Machine-learning estimates, not calculations

## cubic Cu (100)/hexagonal AlTi4N3 (0001) stack
ML-r2SCAN+rVV10 results
work of separation: 4.56 J/m²

## cubic Au (111)/orthorhombic SrSi6N8 (110) stack
ML-r2SCAN+rVV10 results
remark: this method failed a lab check: work of separation
work of separation: 2.02 J/m²

## P4/nmm CuMnAs(001) on I-42d MgSiAs2(001)
ML-r2SCAN+rVV10 results
remark: this method failed a lab check: work of separation
work of separation: 2.03 J/m²

## Ce (001)–NbN (001) (rock salt type) interface
ML-r2SCAN+rVV10 results
remark: this method has passed no lab check, and failed one on pairs that react
work of separation: 2.35 J/m²

## Im-3m Cr(110) on R-3m CdCN2(01-12)
ML-r2SCAN+rVV10 results
remark: this method failed a lab check: work of separation
work of separation: 2.07 J/m²

## hexagonal Ho (10-10)/cubic AuZn (100) stack
ML-r2SCAN+rVV10 results
work of separation: 3.3 J/m²

## tetragonal Cu2CdSiTe4 (001)/cubic CdSe (100) stack
ML-r2SCAN+rVV10 results
work of separation: 0.97 J/m²

## TiAl (101)–KBr (110) (rock salt type) interface
ML-r2SCAN+rVV10 results
remark: this method failed a lab check: a work of adhesion's change between two substrates
work of separation: 0.43 J/m²

## tetragonal Sn (101)/tetragonal Nb4O5 (201) stack
ML-r2SCAN+rVV10 results
work of separation: 1.36 J/m²

## P6/mmm ScB2(0001) on Pnma YScO3(100)
ML-r2SCAN+rVV10 results
remark: this method failed a lab check: work of separation
work of separation: 2.23 J/m²

## I4/m Zr5Te4(110) on Pnnm Pd2B(010)
ML-r2SCAN+rVV10 results
work of separation: 1.76 J/m²

## hexagonal LaCu2 (0001)/orthorhombic PdGe (011) stack
ML-r2SCAN+rVV10 results
work of separation: 2.36 J/m²